# Neural-network predictions for materials that may not exist (not calculations)

1. LaMn6Ge6 (space group C2/m), (111) surface: ML-r2SCAN surface energy σ 1.10 J/m2
2. cubic Sc<sub>11</sub>Rh<sub>4</sub> (space group Fm-3m, cubic), (100) surface: ML-r2SCAN surface energy σ 1.48 J/m2
3. orthorhombic BeBiLa<sub>2</sub>GeN<sub>5</sub> (space group C222<sub>1</sub>, orthorhombic), (101) surface: ML-r2SCAN surface energy σ 0.99 J/m2
4. Rb2NaBiF6(101) slab (space group C2/m, no. 12): ML-r2SCAN surface energy σ 0.28 J/m2
5. orthorhombic CaGaP (space group Pnma, orthorhombic), (210) surface: ML-r2SCAN+rVV10 surface energy σ 0.78 J/m2
6. monoclinic Sn<sub>7</sub>Ge<sub>16</sub>OsO<sub>48</sub> (space group P2, monoclinic), (10-1) surface: ML-r2SCAN surface energy σ 1.10 J/m2
7. Al (space group Im-3m), (100) surface: ML-r2SCAN surface energy σ 1.06 J/m2
8. rhombohedral Sc<sub>2</sub>PdZn<sub>16</sub> (space group R3m, rhombohedral), (0001) surface: ML-PBEsol surface energy σ 1.26 J/m2